{"formula": "AlFeO5Zn2", "sg": "Pnma", "xc": "ML-r2SCAN+U shifted to the HSE06 gap", "onset of direct absorption at 1 per μm [eV]": 3.53}
{"formula": "Cl25Cs10Ge2Nb5Te3", "sg": "C2/c", "xc": "ML-r2SCAN+rVV10 shifted to the HSE06 gap", "onset of direct absorption at 1 per μm [eV]": 1.59}